# A fitted model's guesses for real and hypothetical materials

formula & functional & remark & low-frequency dielectric constant \\
\hline
amorphous silicon boron oxynitride (Si0.81B0.19O0.471N0.956) & ML-r2SCAN & a learned potential made the glass & 6.6 \\
amorphous Mg65La28Si7 oxide & ML-r2SCAN & a learned potential made the glass & 15 \\
a-Al0.44La0.39Ge0.17O1.58 & ML-r2SCAN & a learned potential made the glass & 15 \\
amorphous gallium boron oxynitride (Ga0.69B0.31O0.659N0.561) & ML-r2SCAN & a learned potential made the glass & 10 \\
a-Se0.73As0.16Sb0.11 & ML-r2SCAN & a learned potential made the glass & 14 \\
a-Al0.5La0.5Ox & ML-r2SCAN & a learned potential made the glass & 17 \\
amorphous strontium silicon oxynitride (Sr0.68Si0.32O0.928N0.262) & ML-r2SCAN & a learned potential made the glass & 13 \\
a-Si0.48Nb0.4Ti0.12O2.2 & ML-r2SCAN & a learned potential made the glass & 10 \\
amorphous B44Co15Si24H17 at 2.419 g/cm³ & ML-r2SCAN & a learned potential made the glass & 18 \\
amorphous hafnium silicon aluminum oxynitride (Hf0.59Si0.35Al0.06O0.924N0.697) & ML-r2SCAN & a learned potential made the glass & 16 \\
a-Nb0.84Zr0.13Y0.03Ox & ML-r2SCAN & a learned potential made the glass & 23 \\
a-Zr0.41Hf0.4Si0.12Y0.07O1.96 & ML-r2SCAN & a learned potential made the glass & 19 \\